Estimated by a model fitted to DFT

Crystal & Functional & Remark & Result \\
\hline
I4/mcm Mo2B(001) on Fm-3m ScSe(100) & ML-r2SCAN+rVV10 & - & work per unit area to separate the interface into two free surfaces 2.2 J/m² \\
Rh(111)/Ca-terminated orthorhombic perovskite-structured CaZrO$_3$(010) stack & ML-r2SCAN+rVV10 & this method failed a lab check: a work of adhesion's change between two substrates & reversible work per unit area to separate the interface into two free surfaces 1.36 J/m² \\
cubic HfW$_2$(100) deposited on hexagonal LiO(0001) & ML-r2SCAN+rVV10 & this method failed a lab check: work of separation & work per unit area to separate the interface into two free surfaces 8.2 J/m² \\
tetragonal Ti$_5$Se$_4$(110) deposited on cubic RuSi(100) & ML-r2SCAN+rVV10 & this method failed a lab check: work of separation & work per unit area to separate the interface into two free surfaces 2.02 J/m² \\
cubic LaMg(110) deposited on orthorhombic MoO$_3$(100) & ML-r2SCAN+rVV10 & this method failed a lab check: work of separation & work per unit area to separate the interface into two free surfaces 4.69 J/m² \\
cubic BeTe(110) deposited on orthorhombic YScO$_3$(110) & ML-r2SCAN+rVV10 & - & work per unit area to separate the interface into two free surfaces 0.43 J/m² \\
trigonal Co$_2$AlSi$_2$(0001) deposited on rhombohedral Bi$_2$Te$_3$(0001) & ML-r2SCAN+rVV10 & this method failed a lab check: work of separation & work per unit area to separate the interface into two free surfaces 0.45 J/m² \\
monoclinic ZrTe$_3$(001) deposited on monoclinic Ni$_3$Sn$_4$(001) & ML-r2SCAN+rVV10 & - & work per unit area to separate the interface into two free surfaces 0.99 J/m² \\